Surrogate-model predictions

Crystal & Functional & Remark & Interfacial work of separation [J m-2] \\
\hline
ThIr$_{5}$(10$\bar{1}$0)/Cu(100) stack & ML-r2SCAN+rVV10 & - & 3.77 \\
Ni$_{3}$Si(100)/YZn(100) stack & ML-r2SCAN+rVV10 & - & 4.36 \\
Ag(100)/SrHg(111) stack & ML-r2SCAN+rVV10 & - & 1.58 \\
NbP(001)/Nb$_{3}$Ge(110) stack & ML-r2SCAN+rVV10 & - & 4.45 \\
MnGa(001)/NiAs(10$\bar{1}$0) stack & ML-r2SCAN+rVV10 & - & 2.78 \\
Ta$_{2}$B(101)/MoN(10$\bar{1}$1) stack & ML-r2SCAN+rVV10 & - & 5.31 \\
La(001) on Sr-ended SrHfO3(101) (orthorhombic perovskite structure) & ML-r2SCAN+rVV10 & this method failed a lab check: a work of adhesion's change between two substrates & 1.14 \\
bcc W(100)/CoSn(10$\bar{1}$0) stack & ML-r2SCAN+rVV10 & - & 4.24 \\
ThNi$_{2}$(10$\bar{1}$0)/NiB(110) stack & ML-r2SCAN+rVV10 & - & 5.06 \\
Ti-terminated PbTiO$_{3}$(100) covered by TiN(001) & ML-r2SCAN+rVV10 & this method failed a lab check: a work of adhesion's change between two substrates & 1.84 \\
Pnma TcP3(100) on P63/mmc MoTe2(0001) & ML-r2SCAN+rVV10 & - & 0.48 \\
Pnma MoGe2(001) on P63mc CdSe(10-10) & ML-r2SCAN+rVV10 & this method failed a lab check: work of separation & 1.13 \\